Formula & Space group & Case & Theory & Remark & Result \\
\hline
HgV4O10 & Pmm2 & Hg and V on each other's sites, charge: 0 & ML-r²SCAN+U & - & site-exchange energy for two neighboring atoms 1.76 eV \\
Ta₂₅Al₁₅Fe₄Ni₆ & Pm & - & ML-DFT-r2SCAN & - & estimated band gap 0.00 eV \\
K₈Ce₈MnCu₇F₄₈ & P1̄ & - & ML-DFT-HSE06 & - & estimated band gap 0.23 eV \\
Cu₇Au(331) & Fm3̄m & - & ML-DFT-r2SCAN & - & E_surf 1.64 J m⁻² \\
Ga2TeSe2 & Cc & - & ML-r²SCAN+D4 & - & bulk elastic modulus 33.2 GPa \\
CdF₂(110)/Li₂Te(110) & - & - & ML-r²SCAN+rVV10 with HSE06 band edges & - & VBM of CdF₂ relative to Li₂Te -4.54 eV \\
MgMoO₄(110)/LaSF(001) & - & - & ML-r²SCAN+rVV10 with HSE06 band edges & - & VBM of MgMoO₄ relative to LaSF -1.49 eV \\
Ti₂PtGa & P4/mmm & - & ML-DFT-r2SCAN & - & bulk elastic modulus 160 GPa \\
amorphous B43Fe30Nb27 oxide & - & - & ML-r²SCAN with HSE06's shift & a learned potential made the glass; this method failed a lab check & estimated optical gap E_opt from Tauc extrapolation 4.25 eV \\
Cu₃IrAl₄ & P4/mmm & - & ML-DFT-r2SCAN & - & plasma frequency ωp 5.33 eV \\
Na₃RhSb₂Se₆ & P1̄ & - & ML-G0W0 with spin-orbit coupling & - & estimated band gap 1.47 eV \\
Ge(110) with a RhTe overlayer & - & - & ML-r²SCAN with HSE06 band edges & this method failed a lab check & n-type SBH 0.62 eV \\
CuSi gate on a-ZrO₂ & - & - & ML-DFT-r2SCAN & a learned potential made the glass & unrelaxed W_sep 1.45 J m⁻² \\
Pnma InSbS3(001) on I4mm Pb2ZrTiO6(110) [perovskite (100)] & - & - & ML-r²SCAN+rVV10 with HSE06 band edges & - & VBM of InSbS₃ relative to Pb₂ZrTiO₆ -0.53 eV \\
MnIr(110) contact to AlN(101̄0) & - & - & ML-r²SCAN+rVV10 with HSE06 band edges & this method failed a lab check & n-type SBH 3.19 eV \\
ZnSe(110) with a LaRu₂ overlayer & - & - & ML-r²SCAN with HSE06 band edges & this method failed a lab check & n-type SBH 0.47 eV \\